| crystal | space group | case | method | remark | result |
|---|---|---|---|---|---|
| Al on ZnO(000-1) | - | - | ML-r2SCAN with HSE06 band edges | this method failed a lab check | n-type Schottky barrier height -0.3 eV |
| Cl4CsOV | #5 | - | ML-r2SCAN+rVV10 | - | electron effective mass 6 m_e |
| interface of AlxGa1−xAs (x = 0.375) with MgS1−xSex (x = 0.0625) on InP(110) | - | - | ML-HSE06 + SOC | this method failed a lab check | electron barrier from Al0.375Ga0.625As into MgS0.9375Se0.0625 0.5 eV |
| Au-Cu-Sn compound Au2CuSn | #166 | - | ML-r²SCAN | - | Drude plasma energy ħΩ_p 7.7 eV |
| manganese scandium indium telluride (MnScInTe3) | #11 | - | ML-HSE | - | predicted E_gap 1.1 eV |
| BeCaMgO10Sc2Zr2 | #14 | temperature: 300 | ML-r²SCAN | - | isotropic average of the lattice thermal conductivity tensor at 300 K without isotopic disorder (phonon Boltzmann equation, r2SCAN meta-GGA) 4 W m-1 K-1 |
| CrCsF6Te | #14 | - | ML-r2SCAN+U | - | incompressibility 23 GPa |
| strontium niobium tungsten oxide (Sr4Nb2W4O13) | #99 | - | ML-r²SCAN | - | heat of formation -2.6 eV/atom |